Estimates from a network trained on simulations:

ML-DD-RSH-CAM predicts that a F vacancy in cubic SrTaF$_{7}$ (Pa$\bar{3}$) (remark: further charges may be stable) has a transition level above valence band (+1/0) of 8.5 eV.

an ML model of a dielectric-dependent hybrid with spin–orbit coupling predicts that the β-Al$_{1.25}$In$_{0.5}$Ga$_{0.25}$O$_{3}$–β-Al$_{0.5}$Ga$_{1.5}$O$_{3}$ heterointerface, coherently strained to (010)-oriented β-Al$_{0.75}$Ga$_{1.25}$O$_{3}$ (remark: this method failed a lab check) has an electron barrier from the first layer into the second of 0.2 eV.

ML-r²SCAN+rVV10 predicts that amorphous Se$_{0.65}$Sb$_{0.28}$Te$_{0.05}$As$_{0.02}$ (remark: a learned potential made the glass) has a Young's modulus of 19 GPa.

ML-DFT (r2SCAN) gives monoclinic Cd$_{2}$InVO$_{6}$ (C2/c) a hole mass of 3.2 m_e.